Neural-network predictions for materials that may not exist:

ML-r2SCAN+rVV10 predicts that the (112) surface plane of Na5Ir8B8 (I4/mmm, no. 139) has a γ_surf of 1.25 J m-2.